Machine-learning estimates, not calculations

| compound | space group | case | method | complex binding energy for total charge -1 [eV] |
|---|---|---|---|---|
| o-HfO2 | Pca21 | N in place of one O atom paired with Na in place of one Hf atom | surrogate HSE06 | 1.95 |